Surrogate-model predictions

a SiO2(110) [I-42d]/tetragonal AgYTe2(100) stack was studied in ML-estimated r2SCAN+rVV10, where its work of separation equals 1.36 J/m². a hexagonal LaZn5(0001)/cubic YbIn(111) stack was studied in ML-estimated r2SCAN+rVV10, where its work of separation equals 2.63 J/m². TiB(210) (FeB structure) covered by W(110) was studied in ML-estimated r2SCAN+rVV10 (remark: this method has passed no lab check, and failed one on pairs that react), where its work of separation equals 5.01 J/m². Within ML-estimated r2SCAN+rVV10, a cubic CoSi(110)/cubic PdAs2(110) stack is found to have a work of separation of 2.3 J/m². a cubic HoTl(100)/cubic K(100) stack was studied in ML-estimated r2SCAN+rVV10, where its work of separation equals 1.01 J/m². an orthorhombic ZnCl2(010)/tetragonal ZnF2(110) stack was studied in ML-estimated r2SCAN+rVV10, where its work of separation equals 0.68 J/m². a tetragonal Y2BiO2(001)/cubic LaAlO3(100) stack was studied in ML-estimated r2SCAN+rVV10 (remark: this method failed a lab check: work of separation), where its work of separation equals 2.73 J/m². NbN(001) (rock salt structure) covered by Au(001) was studied in ML-estimated r2SCAN+rVV10 (remark: this method has passed no lab check, and failed one on pairs that react), where its work of separation equals 1.95 J/m².